Estimated by a model fitted to DFT

| Crystal | Method | Remark | W_sep [J m⁻²] |
|---|---|---|---|
| nickel ditelluride (0001) on a pentavanadium trisilicide (100) substrate | estimated r2SCAN+rVV10 | - | 2.76 |
| P63/mmc PtSb(10-10) on P42/mnm TiO2(100) | estimated r2SCAN+rVV10 | this method failed a lab check: work of separation | 0.33 |
| holmium arsenide (100) on a tungsten diselenide (0001) substrate | estimated r2SCAN+rVV10 | this method failed a lab check: work of separation | 0.49 |
| potassium(100) on a TlAgTe(100) substrate | estimated r2SCAN+rVV10 | this method failed a lab check: work of separation | 0.79 |
| tantalum diarsenide (10-1) on a niobium monoxide (100) substrate | estimated r2SCAN+rVV10 | - | 2.62 |
| ruthenium aluminide (110)/B-terminated yttrium diboride (0001) | estimated r2SCAN+rVV10 | this method has passed no lab check, and failed one on pairs that react | 5.54 |
| cubic carbon(111) on an indium phosphide (111)B substrate | estimated r2SCAN+rVV10 | - | 1.08 |
| AgMg(110)/rutile-structured titanium dioxide (110) | estimated r2SCAN+rVV10 | this method failed a lab check: a work of adhesion's change between two substrates | 1.62 |
| P63/mmc Zr(10-11) on Pbcn Mo2C(111) | estimated r2SCAN+rVV10 | - | 4.48 |
| CZTSe(100) on a silicon diselenide (110) substrate | estimated r2SCAN+rVV10 | - | 0.23 |
| scandium monosilicide (001) on a Na2PtO2(011) substrate | estimated r2SCAN+rVV10 | this method failed a lab check: work of separation | 0.8 |
| rhenium(0001)/B-terminated scandium diboride (0001) | estimated r2SCAN+rVV10 | this method has passed no lab check, and failed one on pairs that react | 6.16 |
| P63/mmc V2AlC(0001) on Pm-3m SmRh(110) | estimated r2SCAN+rVV10 | - | 3.66 |
| Pnma LaGaO3(100) on F-43m DyNiSb(110) | estimated r2SCAN+rVV10 | - | 1.46 |
| rubidium iodide (100) on a Sr3P2O8(01-15) substrate | estimated r2SCAN+rVV10 | - | 0.54 |
| zirconium dichloride (0001) on a zinc tin antimonide (110) substrate | estimated r2SCAN+rVV10 | - | 0.16 |
| dimolybdenum boride (001) on a chrome carbide (100) substrate | estimated r2SCAN+rVV10 | - | 5.6 |
| SmRh(111) on a rhombohedral copper aluminum oxide (11-20) substrate | estimated r2SCAN+rVV10 | this method failed a lab check: work of separation | 2.08 |
| niobium phosphide (101) on a hexagonal boron nitride (0001) substrate | estimated r2SCAN+rVV10 | this method failed a lab check: work of separation | 0.33 |
| Cmcm ZrGe2(021) on P42/mnm RuO2(100) | estimated r2SCAN+rVV10 | - | 2.46 |
| monoclinic HZO(10-2) [ferroelectric hafnia (210)] on a gallium phosphate (10-10) substrate | estimated r2SCAN+rVV10 | - | 1.44 |
| niobium arsenide (101) on a MgAu(111) substrate | estimated r2SCAN+rVV10 | - | 1.99 |
| I4/mcm Ba3TiS5(001) on Fm-3m CsF(100) | estimated r2SCAN+rVV10 | - | 0.58 |
| zirconium(0001)/rhodium silicide (001) | estimated r2SCAN+rVV10 | this method has passed no lab check, and failed one on pairs that react | 3.97 |
| Zr5Te4(110) on a platinum(100) substrate | estimated r2SCAN+rVV10 | - | 2.71 |
| LaPd3(111) on a tungsten diselenide (0001) substrate | estimated r2SCAN+rVV10 | this method failed a lab check: work of separation | 0.91 |
| Cmcm ZrTe5(010) on I4/mmm TiAl3(101) | estimated r2SCAN+rVV10 | - | 1.23 |
| Ta4AlC3(0001) on a ruthenium diantimonide (010) substrate | estimated r2SCAN+rVV10 | this method failed a lab check: work of separation | 2.79 |
| titanium aluminide (101) on a nickel(II) sulfide (02-21) substrate | estimated r2SCAN+rVV10 | - | 3.18 |
| I4/mmm TiH2(101) on R-3m MoB2(10-11) | estimated r2SCAN+rVV10 | - | 3.42 |
| aluminum(110) on an yttrium monoselenide (100) substrate | estimated r2SCAN+rVV10 | - | 1.14 |
| ruthenium(10-10) on a zirconium diboride (10-11) substrate | estimated r2SCAN+rVV10 | - | 4.74 |